Estimated by a model fitted to DFT

We ran estimated HSE06 on the Ag_C–Va_C pair in 3C-carborundum and found that its pair binding energy for (Ag_C-Va_C)^-1 formed from Ag_C^-2 + Va_C^+1 (positive if bound) is 4.06 eV.